Machine-learning estimates, not calculations

KLaS2(0001)/Y3TaO7(110) stack | ML-predicted r2SCAN+rVV10 | interfacial work of separation 0.35 J m-2
SnTe(100)/CaO(100) stack | ML-predicted r2SCAN+rVV10 | interfacial work of separation 0.43 J m-2
In(101)/Ti3Al(0001) stack | ML-predicted r2SCAN+rVV10 | interfacial work of separation 2.53 J m-2
TiGa3(001)/Cu2HgGeS4(001) stack | ML-predicted r2SCAN+rVV10 (remark: this method failed a lab check: work of separation) | interfacial work of separation 1.91 J m-2